Surrogate-model predictions

Y3Ge5 (001) (Fdd2) with a ZrH2 (101) (I4/mmm) overlayer | ML-r2SCAN+rVV10 | work of separation per unit area 2.04 J m⁻²
I-4 Ni3P(110) on I4/mcm Co2B(101) | ML-r2SCAN+rVV10 | work of separation per unit area 3.77 J m⁻²
Sc (0001) coating on PbO (001) (litharge type) | ML-r2SCAN+rVV10 (remark: this method failed a lab check: a work of adhesion's change between two substrates) | interface separation energy 0.85 J m⁻²
P6222 TaGe2(10-11) on P4/mmm FePt(001) | ML-r2SCAN+rVV10 | work of separation per unit area 4.11 J m⁻²
MgTe2 (110) (Pa-3) with a RbYS2 (0001) (R-3m) overlayer | ML-r2SCAN+rVV10 | work of separation per unit area 0.28 J m⁻²
CrB4 (101) (Pnnm) with a MgAu (111) (Pm-3m) overlayer | ML-r2SCAN+rVV10 | work of separation per unit area 2.1 J m⁻²
InSe (0001) (R3m) with a RuB2 (110) (Pmmn) overlayer | ML-r2SCAN+rVV10 (remark: this method failed a lab check: work of separation) | work of separation per unit area 0.5 J m⁻²
Pt (111) coating on TiO2 (100) (rutile structure) | ML-r2SCAN+rVV10 (remark: this method failed a lab check: a work of adhesion's change between two substrates) | interface separation energy 0.7 J m⁻²
NaI (100) (Fm-3m) with a Be (10-10) (P63/mmc) overlayer | ML-r2SCAN+rVV10 (remark: this method failed a lab check: work of separation) | work of separation per unit area 0.37 J m⁻²
TiGa3 (001) (I4/mmm) with a ZrSiS (001) (P4/nmm) overlayer | ML-r2SCAN+rVV10 | work of separation per unit area 1.33 J m⁻²
Fd-3m HfMo2(110) on I41/a CaWO4(001) | ML-r2SCAN+rVV10 (remark: this method failed a lab check: work of separation) | work of separation per unit area 2.05 J m⁻²
SiC2N4 (100) (Pn-3m) with a HoN (100) (Fm-3m) overlayer | ML-r2SCAN+rVV10 | work of separation per unit area 0.94 J m⁻²
InS (100) (Pnnm) with a TiCoSb (110) (F-43m) overlayer | ML-r2SCAN+rVV10 | work of separation per unit area 1.74 J m⁻²
Na (110) coating on Ni2Si (210) (Co2Si type) | ML-r2SCAN+rVV10 (remark: this method has passed no lab check, and failed one on pairs that react) | interface separation energy 1.54 J m⁻²
HfSi2 (010) (Cmcm) with a Ti2GaN (0001) (P63/mmc) overlayer | ML-r2SCAN+rVV10 | work of separation per unit area 5.24 J m⁻²
PrSF (001) (P4/nmm) with a TbN (100) (Fm-3m) overlayer | ML-r2SCAN+rVV10 | work of separation per unit area 0.88 J m⁻²